A fitted model's guesses for known or invented materials.

We ran ML-r2SCAN+U on LaTi11O20 (P-1, no. 2) and found that its CBM effective mass is 10.5 m_0. When CeZrY2O6 (P1, no. 1) is calculated with ML-r2SCAN+U, the CBM effective mass is 3.2 m_0. When BiNbReO6 (R3, no. 146) is calculated with ML-r2SCAN+U, the CBM effective mass is 1.62 m_0. When Tl2Fe3Se4 (Ibam, no. 72) is calculated with ML-DFT-r2SCAN, the CBM effective mass is 3.2 m_0. We ran ML-DFT-r2SCAN on PbAs6O12H4 (Fmm2, no. 42) and found that its CBM effective mass is 1.69 m_0. When Sr11Cd6Sb12 (C2/m, no. 12) is calculated with ML-r2SCAN+rVV10, the CBM effective mass is 0.38 m_0. We ran ML-DFT-r2SCAN on CaTi2IrO8 (Cmmm, no. 65) and found that its CBM effective mass is 2.37 m_0. When ordered Sr0.5Ca1.5GeO4 (P21/m, no. 11) is calculated with ML-DFT-r2SCAN, the CBM effective mass is 0.46 m_0. When KLuS2 (R-3m, no. 166) is calculated with ML-r2SCAN+rVV10, the CBM effective mass is 0.53 m_0. We ran ML-DFT-r2SCAN on Rb2KCa2F7 (I4/mmm, no. 139) and found that its CBM effective mass is 0.56 m_0. When Ca2CoVO6 (R-3, no. 148) is calculated with ML-r2SCAN+U, the CBM effective mass is 1.15 m_0. We ran ML-r2SCAN+rVV10 on BeBaTe2 (I-42d, no. 122) and found that its CBM effective mass is 0.46 m_0. We ran ML-r2SCAN+rVV10 on KCeAsSe4 (P21, no. 4) and found that its CBM effective mass is 25.8 m_0. When NaTlNiF6 (Ibca, no. 73) is calculated with ML-r2SCAN+U, the CBM effective mass is 0.71 m_0. We ran ML-r2SCAN+rVV10 on ordered Cs2Te0.5Se0.5 (P4/mmm, no. 123) and found that its CBM effective mass is 0.37 m_0. We ran ML-DFT-r2SCAN on Li4SrU3N8 (R-3m, no. 166) and found that its CBM effective mass is 5.8 m_0.